Estimates for ideal, clean interfaces

tetragonal Cu2ZnSnSe4(100) on a hexagonal CuScO2(11-22) substrate; surrogate r²SCAN+rVV10; separation work 1.35 J m⁻²
Co(0001)/CaCO3(10−14) stack; surrogate r²SCAN+rVV10 (remark: this method failed a lab check: a work of adhesion's change between two substrates); ideal work of separation (W_sep) 0.72 J m⁻²
Fm-3m Al(100) on Pnma NiSi(001); surrogate r²SCAN+rVV10; separation work 2.47 J m⁻²
Pm-3m SmRh(110) on P4/nmm BiOF(001); surrogate r²SCAN+rVV10 (remark: this method failed a lab check: work of separation); separation work 1.4 J m⁻²
I41/amd Sn(100) on Fm-3m NaBr(110); surrogate r²SCAN+rVV10 (remark: this method failed a lab check: work of separation); separation work 0.3 J m⁻²
F-43m NiMnSb(100) on I-42d CdSnP2(100); surrogate r²SCAN+rVV10 (remark: this method failed a lab check: work of separation); separation work 2.25 J m⁻²
orthorhombic LaYO3(001) on a stannite Cu2CdGeTe4(110) substrate; surrogate r²SCAN+rVV10; separation work 0.97 J m⁻²
cubic LaSe(100) on a tetragonal HfO2(101) substrate; surrogate r²SCAN+rVV10 (remark: this method failed a lab check: work of separation); separation work 1.18 J m⁻²
tetragonal MoSi2(110) on a monoclinic In6S7(001) substrate; surrogate r²SCAN+rVV10 (remark: this method failed a lab check: work of separation); separation work 1.13 J m⁻²
orthorhombic TiSi(001) on a CsCl-type YbIn(100) substrate; surrogate r²SCAN+rVV10; separation work 2.22 J m⁻²
rhombohedral LiPb(11-20) on a cubic NaCl(100) substrate; surrogate r²SCAN+rVV10 (remark: this method failed a lab check: work of separation); separation work 0.3 J m⁻²
orthorhombic NiGe(101) on a rhombohedral MgAl2Se4(0001) substrate; surrogate r²SCAN+rVV10 (remark: this method failed a lab check: work of separation); separation work 0.29 J m⁻²
hexagonal TiB2(0001) on a hexagonal WS2(0001) substrate; surrogate r²SCAN+rVV10 (remark: this method failed a lab check: work of separation); separation work 2.74 J m⁻²
trigonal Ti6O(0001) on a cubic ZnS(111)B substrate; surrogate r²SCAN+rVV10 (remark: this method failed a lab check: work of separation); separation work 3 J m⁻²
Nb(110)/Pt-terminated PtCoO2(0001) stack; surrogate r²SCAN+rVV10 (remark: this method has passed no lab check, and failed one on pairs that react); ideal work of separation (W_sep) 6.67 J m⁻²
hexagonal WB2(10-12) on a cubic FeRh(100) substrate; surrogate r²SCAN+rVV10; separation work 5.1 J m⁻²